{"formula": "ErNiAl₂", "sg": "Cmcm", "xc": "ML-DFT-r2SCAN", "colour CIELAB (L*)": 79}
{"formula": "Mg₂₄HfRu₇O₃₂Cl₁₆", "sg": "Cm", "xc": "ML-r2SCAN+U", "density [g/cm³]": 4.1}
{"formula": "YGdTeO₆", "sg": "C2/c", "case": "absolute temperature 300 K", "xc": "ML-r2SCAN+U", "median free path (heat carriers) [nm]": 41}
{"formula": "silver lanthanum double tungstate", "sg": "C2", "xc": "ML-r2SCAN + spin-orbit coupling", "conduction spin splitting coefficient α [eV Å]": 0.173}
{"formula": "ordered Mg₀.₅Cd₀.₅Te", "sg": "I4̄2d", "case": "absolute temperature 300 K", "xc": "ML-r2SCAN+rVV10", "lattice thermal diffusivity [mm²/s]": 4}
{"formula": "Mn₉Co₂Pd₃₆Ru", "sg": "P4/mmm", "xc": "ML-DFT-r2SCAN", "resistivity times mean free path along best axis [×10⁻¹⁶ Ω m²]": 10}
{"formula": "ScCoMoO₆", "sg": "P4₂nm", "xc": "ML-DFT-r2SCAN", "ionic permittivity": 32}
{"formula": "TiRhCoCu", "sg": "F-43m", "xc": "ML-DFT-r2SCAN", "states at Fermi level with spin-orbit coupling [per eV per atom]": 0.43}